Task: estimate the ML-r2SCAN+U+rVV10 and HSE06 result for GeBr4 (P-3m1).
Answer: band center of the strongest IR absorption 305 cm^-1

Q: What does ML-r2SCAN and HSE06 give for SrRhTeO6 (P312)?
A: The band center of the strongest IR absorption is 499 cm^-1.

Q: What does ML-r2SCAN give for Al4La2Ba3O12 (P-1)?
A: The band center of the strongest IR absorption is 666 cm^-1.

Q: What does ML-r2SCAN+rVV10 and r2SCAN give for Sm4NdTe6HS2 (Pca21)?
A: The band center of the strongest IR absorption is 488 cm^-1.